ML-r2SCAN with HSE06 band edges gives a film of V3Sb on CdZnTe2(001) (remark: this method failed a lab check) an n-type Schottky barrier of 0.81 eV. ML-r²SCAN predicts that non-crystalline La0.59Ni0.04N0.37 (remark: a learned potential made the glass) has a material density of 6.42 g cm⁻³.